Output of a DFT surrogate for possibly hypothetical materials:

We ran ML-r²SCAN+rVV10 on AcMgSnCl in R-3m, no. 166 and found that its effective mass of a hole (m*h) is 1.45 m₀. We ran ML-r2SCAN on CaCd₄F₁₀ in P2₁/c, no. 14 and found that its effective mass of a hole (m*h) is 6.1 m₀. When KPO₃ (potassium metaphosphate) in Pnma, no. 62 is calculated with ML-r2SCAN, the effective mass of a hole (m*h) is 8.7 m₀. When Ba₆YAs₄P in Cmmm, no. 65 is calculated with ML-r²SCAN+rVV10, the effective mass of a hole (m*h) is 0.55 m₀. When KUTaSe₆ in P312, no. 149 is calculated with ML-r²SCAN+rVV10, the effective mass of a hole (m*h) is 1.13 m₀. We ran ML-r²SCAN, averaged at 300 K, over all directions on BiScIn₂O₆ in R3, no. 146 and found that its average hole effective mass is 3.14 m₀. We ran ML-r2SCAN on NaAl₅P₄Te₂ in I-4m2, no. 119 and found that its effective mass of a hole (m*h) is 0.68 m₀. We ran ML-r2SCAN on GeSiSb in R-3m and found that its effective mass of a hole (m*h) is 0.225 m₀. We ran ML-r²SCAN+rVV10 on Sr2MnCuAs4O14 in P2/c and found that its effective mass of a hole (m*h) is 10.2 m₀. When NdBiRh₂S₆ in P2₁/c, no. 14 is calculated with ML-r2SCAN, the effective mass of a hole (m*h) is 1.09 m₀. We ran ML-r²SCAN+U+rVV10 on NiBr2·6H2O in C2/m and found that its effective mass of a hole (m*h) is 4.5 m₀. We ran ML-r²SCAN+rVV10 on H₂₅C₃₉NOF₁₀ in P2₁, no. 4 and found that its effective mass of a hole (m*h) is 8.8 m₀. When KCr3Te3 in P63/m is calculated with ML-r²SCAN+rVV10, the effective mass of a hole (m*h) is 3.3 m₀. When RbGaGeF8 in C2 is calculated with ML-r2SCAN, the effective mass of a hole (m*h) is 21.3 m₀. We ran ML-r2SCAN on NiCoCr₄S₈ in F-43m, no. 216 and found that its effective mass of a hole (m*h) is 1.71 m₀. We ran ML-r²SCAN, averaged at 300 K, over all directions on AgPdGaO4 in Imma and found that its average hole effective mass is 2.42 m₀. When RaPH in R3m, no. 160 is calculated with ML-r²SCAN+rVV10, the effective mass of a hole (m*h) is 0.64 m₀. We ran ML-r2SCAN on ZnBe₇O₈ in P-42m, no. 111 and found that its effective mass of a hole (m*h) is 1.73 m₀. When Ag₂TiO₃ (silver titanate) in C2/c, no. 15 is calculated with ML-r2SCAN, the effective mass of a hole (m*h) is 2.51 m₀. When BaLaCuS₃ in Pnma, no. 62 is calculated with ML-HSE06 with spin-orbit coupling where it matters, averaged at 300 K, the ⟨mh*⟩ (HSE06) is 1.53 m₀. We ran ML-r2SCAN on BaSrYTaO₆ in Pc, no. 7 and found that its effective mass of a hole (m*h) is 5.4 m₀. When Cs3CuBr5 in Ibam is calculated with ML-r²SCAN+rVV10, the effective mass of a hole (m*h) is 3.4 m₀. We ran ML-r²SCAN+rVV10 on C18H12CrN3O2 in P-1 and found that its effective mass of a hole (m*h) is 16.5 m₀. We ran ML-r²SCAN+rVV10 on Rb₂BaY₂PuPb₄S₁₁ in P2₁/m, no. 11 and found that its effective mass of a hole (m*h) is 0.99 m₀. We ran an ML model of a calculation of effective masses (r²SCAN on HSE06's structure, without spin-orbit coupling) on PbGe₂Se₄ in Pmna, no. 53 and found that its average hole effective mass is 0.85 m₀. When TlGeF₃ in R-3, no. 148 is calculated with ML-r²SCAN+rVV10, the effective mass of a hole (m*h) is 1.72 m₀. We ran ML-r²SCAN+rVV10 on Rb₂TiSeS₂ in Cmcm, no. 63 and found that its effective mass of a hole (m*h) is 0.79 m₀. When MnCd₂Br₆ in C2/m, no. 12 is calculated with ML-r²SCAN+U+rVV10, the effective mass of a hole (m*h) is 2.19 m₀. When PrIn5Br5Cl3 in P21 is calculated with ML-r²SCAN+rVV10, the effective mass of a hole (m*h) is 1.18 m₀. When Cs₂KTlI₄ in P2/m, no. 10 is calculated with ML-r²SCAN+rVV10, the effective mass of a hole (m*h) is 2.53 m₀. We ran ML-r²SCAN+U on C₄H₆MnO₆ in P2₁2₁2₁, no. 19 and found that its effective mass of a hole (m*h) is 22.6 m₀. When NaSbS₂ (sodium antimony disulfide) in C2/m, no. 12 is calculated with ML-r2SCAN, the effective mass of a hole (m*h) is 0.292 m₀.